These notes report only estimates from a machine-learned model of what the named methods would give, not calculations or measurements. Some random noise has been added.

For the association energy (energy released on pairing, with all species neutral) for a pair of adjacent defects in fluorite CaF2 comprising the V_Ca defect and one Ga atom in place of a host Ca atom, the surrogate HSE06 value is 6.4 eV.
Going by surrogate r2SCAN, the interface segregation energy (referenced to the dopant inside the semiconductor, negative if the best interface site attracts it) for substitutional Bi on the Si site where amorphous HfTiO4 meets Si(001) (remark: an idealized interface; a learned potential made the glass) should be -0.3 eV.
Property: neutral-pair binding energy (positive when the pair is more stable than its separate neutral parts); system: Ca occupying one Si site and S substituting for O in adjacent positions in the SiO2 (P3221) lattice; surrogate HSE06 value: about 3.8 eV.
At the surrogate r2SCAN level, the interfacial work of separation (both surfaces relaxed, impurity retained by the one that binds it more strongly) for an overlayer of Au(001) on CrB-type VB(111) with 2/3 ML of Zr at the buried interface (remark: not checked against measurements) is about 3.3 J/m².
For the Sn(100)/HfN(001) (rock salt structure) interface after the addition of H at 7.1 atoms per nm² (remark: not checked against measurements), the relaxed interfacial work of separation expected from surrogate r2SCAN is 0.86 J/m2.
We report the surrogate r2SCAN+rVV10 work of separation (relaxed separated slabs minus the joined interface, per unit area, with the impurity on its preferred side) for SiC(10-10) (4H structure) covered first with 1.3e15 atoms/cm² of N and then with Rh(001) (remark: this method failed its lab check) as 2.3 J/m².
Density functional theory with surrogate r2SCAN+rVV10 puts the impurity-modified work of separation for the Au(111)/O-ended delafossite-type PtCoO2(0001) boundary decorated with B at a coverage of 1/4 ML (remark: this method has passed no lab check, and failed one on pairs that react) at 2.2 J/m2.
Applied to interstitial Sc at the interface of SiGe(110) with an overlayer of Cr3Si (remark: an idealized interface), surrogate r2SCAN gives the dopant segregation energy as -2.6 eV.
Here the dopant segregation energy (positive if the dopant prefers the semiconductor interior to every interface site) for Te on a host lattice site at an interface site in the Rh2Sn/Si(111) stack (remark: an idealized interface) is given by surrogate r2SCAN as about -2.07 eV.
With the surrogate r2SCAN functional, the dopant segregation energy (positive if the dopant prefers the semiconductor interior to every interface site) for one Be atom in place of a host Si atom at an interface site in the Hf5Ge3/SiGe(001) stack (remark: an idealized interface) works out to -1.8 eV.
We report the surrogate HSE06 neutral complex binding energy for a pair of adjacent defects in SiGe comprising one H atom in place of a host Si atom and one Fe atom in place of a host Ge atom as 1.3 eV.
The pair stabilization energy (energy saved by combining two neutral defects into a neutral complex) for Ca substituting for Ti adjacent to the N_O substitutional defect in SrTiO3 (I4/mcm), according to surrogate HSE06, is -0.30 eV.
Surrogate r2SCAN puts the bulk-to-interface transfer energy (dopant energy at the best interface site minus that in the semiconductor) for one Mn atom in an interstitial position sitting between the amorphous Zr0.7La0.3O1.85 film and the Si(001) surface (remark: an idealized interface; a learned potential made the glass) at -0.1 eV.
